Rough figures, taken from calculations and perturbed at random

Task: estimate the approximate HSE06 result for N on O's site next to a vacancy of O in rutile GeO2.
Answer: pair binding energy for a Fermi level at mid-gap 1.12 eV

Task: estimate the approximate HSE06 result for a complex of the Si_Zr substitutional defect and Sc occupying one Zr site at nearest-neighbour separation in monoclinic ZrO2 (remark: the host may rearrange around Sc_Zr–Si_Zr(+2); the host may rearrange around Sc_Zr(+1)).
Answer: binding energy of the +2 complex 0.36 eV